{"compound": "NiAs2/4H-SiC (0001)", "method": "ML-r2SCAN meta-GGA", "interfacial energy [J m⁻²]": 1.67}
{"compound": "Si0.46La0.34Y0.12Ti0.08O1.77 glass", "method": "an ML model of a learned potential", "ρ [g/cm^3]": 4.29}
{"compound": "Hg7N3Ti6", "space_group": "R-3m", "method": "ML-r2SCAN meta-GGA", "formation energy [eV/atom]": -0.85}
{"compound": "Ba2O8Zr3", "space_group": "C2/m", "system": "palladium incorporated on the zirconium sublattice (PdZr)", "method": "ML-DD-RSH-CAM", "remark": "further charges may be stable", "charge-state transition level (+1/0) referenced to the VBM [eV]": 1.81}